Formula & Theory & Remark & Valence-band edge of the first layer above that of the second layer [eV] \\
\hline
interface of Ga₀.₈₇₅In₀.₁₂₅Sb with In₀.₃₁₂₅Al₀.₆₈₇₅As₀.₂₅Sb₀.₇₅, (001) orientation, at the in-plane lattice constant of GaSb & ML-HSE06 + spin-orbit coupling & this method failed a lab check & 0.42 \\
In0.1875Ga0.8125P/In0.3125Al0.6875P on GaAs(001) & ML-HSE06 + spin-orbit coupling & this method failed a lab check & 0.43 \\